According to ML-r2SCAN meta-GGA, Ca7In2O10 (space group P-1, No. 2) has a shear modulus of elasticity of 68 GPa.
According to ML-r2SCAN+U+rVV10, Sr2Cu5O7 (space group Cmcm, No. 63) has a shear modulus of elasticity of 45.6 GPa.
According to ML-r2SCAN meta-GGA, Ba2AgPd7Pt (space group Fmmm) has a shear modulus of elasticity of 33.2 GPa.
At the ML-r2SCAN meta-GGA level, Li8Ta2O9 (space group P-1, No. 2) shows a shear modulus of elasticity of 70 GPa.
At the ML-r2SCAN+rVV10 level, Sc5As4Te (space group Immm, No. 71) shows a shear modulus of elasticity of 60 GPa.
According to ML-r2SCAN+rVV10, Hg2W3MoSe8 (space group P-3m1, No. 164) has a shear modulus of elasticity of 24.6 GPa.
At the ML-r2SCAN meta-GGA level, Ti3Ir3Al2 (space group R-3m, No. 166) shows a shear modulus of elasticity of 100 GPa.
According to ML-r2SCAN meta-GGA, TaPd6In (space group P4/mmm, No. 123) has a shear modulus of elasticity of 84 GPa.
At the ML-r2SCAN meta-GGA level, Co3Ge2 (space group P-31m) shows a shear modulus of elasticity of 75 GPa.
According to ML-r2SCAN meta-GGA, SrAuSi (space group I-4m2, No. 119) has a shear modulus of elasticity of 32.7 GPa.
According to ML-r2SCAN meta-GGA, Be3Ta7C20 (space group I-4, No. 82) has a shear modulus of elasticity of 188 GPa.
At the ML-r2SCAN meta-GGA level, Ba2DyYTh2Si4 (space group Pmm2, No. 25) shows a shear modulus of elasticity of 29.7 GPa.
According to ML-r2SCAN meta-GGA, CsKV2N4 (space group Cm, No. 8) has a shear modulus of elasticity of 28.6 GPa.
According to ML-r2SCAN meta-GGA, Lu2TiSi3Pd3 (space group P4/mmm, No. 123) has a shear modulus of elasticity of 64 GPa.
At the ML-r2SCAN meta-GGA level, Os5B2 (space group Cmmm, No. 65) shows a shear modulus of elasticity of 195 GPa.
According to ML-r2SCAN+rVV10, C10H14O2 (space group P2_1/c, No. 14) has a shear modulus of elasticity of 6.3 GPa.